Formula, Functional, Remark, Density ρ [g/cm^3]
a-Ga₃₂.₆P₅.₃O₆₂.₁, ML-r2SCAN+rVV10, a learned potential made the glass, 4.64
amorphous Sb62Ga5Te27S6, ML-r2SCAN+rVV10, a learned potential made the glass, 5.86
a-P₂₆.₁Si₂.₉O₇₁, ML-r2SCAN+rVV10, a learned potential made the glass, 2.53
a-Hf₂₅.₃Si₆.₅Sr₂.₄O₆₅.₉, ML-r2SCAN+rVV10, a learned potential made the glass, 7.70
"hafnium-indium-carbon metallic glass (83 at.% Hf, 13 at.% In and 4 at.% C)", ML-r²SCAN, a learned potential made the glass, 12.95
amorphous Pb40B34Fe26 oxide, ML-r2SCAN+rVV10, a learned potential made the glass, 6.22
amorphous Ti62Nb24Mo14 oxide, ML-r2SCAN+rVV10, a learned potential made the glass, 4.30
"amorphous titanium-selenium-sulfur (31 at.% Ti, 30 at.% Se and 39 at.% S)", ML-r2SCAN+rVV10, a learned potential made the glass, 3.74
a-Si₂₀.₁Al₉.₈La₈.₆Hf₂.₅O₃₁.₉N₂₇.₂, ML-r2SCAN+rVV10, a learned potential made the glass, 4.33
amorphous As21Ge9Se70, ML-r2SCAN+rVV10, a learned potential made the glass, 4.28
a-Al₂₉.₆Sc₆.₂Ba₅.₃O₅₈.₉, ML-r2SCAN+rVV10, a learned potential made the glass, 3.59
"melt-quenched amorphous silicon lanthanum aluminum oxide (La/(Si+La+Al) = 0.23, Al/(Si+La+Al) = 0.2)", ML-r2SCAN+rVV10, a learned potential made the glass, 3.52